{"formula": "amorphous Fe68Ta20Ga12 oxide", "xc": "ML-r2SCAN+rVV10", "remark": "a learned potential made the glass", "Young's modulus E [GPa]": 96}